Estimates from a network trained on simulations for materials that may not exist

compound	functional	remark	formation energy per atom [eV atom⁻¹]
amorphous Al53Si40B7 oxynitride with 12% N	ML-r²SCAN+rVV10	a learned potential made the glass	-2.78